Surrogate-model predictions

ML-r2SCAN+rVV10 run on NbN(10-10) (P-6m2) on a NbRuSb(100) (F-43m) substrate (remark: this method failed a lab check: work of separation) finished: work of separation = 1.77 J/m2
ML-r2SCAN+rVV10 run on NiS(11-20) (R3m) on a ZrGe(010) (Pnma) substrate finished: work of separation = 2.14 J/m2
ML-r2SCAN+rVV10 run on LaSn₃(100) (Pm-3m) on a CaSe(100) (Fm-3m) substrate (remark: this method failed a lab check: work of separation) finished: work of separation = 0.65 J/m2
ML-r2SCAN+rVV10 run on Pt₃Ge(211) (I4/mcm) on a LaPt₂(111) (Fd-3m) substrate finished: work of separation = 3.92 J/m2
ML-r2SCAN+rVV10 run on SmRh(110) (Pm-3m) on a TaP(103) (I4₁md) substrate finished: work of separation = 2.94 J/m2
ML-r2SCAN+rVV10 run on Ca(100) (Fm-3m) on a TaNi₂(110) (I4/mmm) substrate finished: work of separation = 2.38 J/m2
ML-r2SCAN+rVV10 run on P42/nmc ZrO2(001) on R-3m BaTiF6(11-20) finished: work of separation = 0.82 J/m2
ML-r2SCAN+rVV10 run on Cu(001) on Nb-ended Nb2AlC(0001) (211 MAX structure) (remark: this method has passed no lab check, and failed one on pairs that react) finished: work of separation = 4.53 J/m2
ML-r2SCAN+rVV10 run on ErMg(110) (Pm-3m) on a CuAlS₂(101) (I-42d) substrate (remark: this method failed a lab check: work of separation) finished: work of separation = 2.08 J/m2
ML-r2SCAN+rVV10 run on Fm-3m TaN(100) on Pm-3m TmIn3(100) finished: work of separation = 2.27 J/m2
ML-r2SCAN+rVV10 run on Rb₂Se(111) (Fm-3m) on an Al₂O₃(0001) (R-3c) substrate finished: work of separation = 0.97 J/m2
ML-r2SCAN+rVV10 run on FeSi(100) (P2₁3) on a Te₂SO₇(010) (Pmn2₁) substrate finished: work of separation = 0.71 J/m2
ML-r2SCAN+rVV10 run on P42/mnm TiO2(100) on Fm-3m NaF(100) finished: work of separation = 0.21 J/m2
ML-r2SCAN+rVV10 run on YCu₅(11-21) (P6/mmm) on a TiN(100) (Fm-3m) substrate finished: work of separation = 1.84 J/m2
ML-r2SCAN+rVV10 run on Fd-3m SrPd2(111) on Fd-3m Si(110) (remark: this method failed a lab check: work of separation) finished: work of separation = 2.29 J/m2
ML-r2SCAN+rVV10 run on Mo₅Si₃(100) (I4/mcm) on a Pb(100) (Fm-3m) substrate finished: work of separation = 2.34 J/m2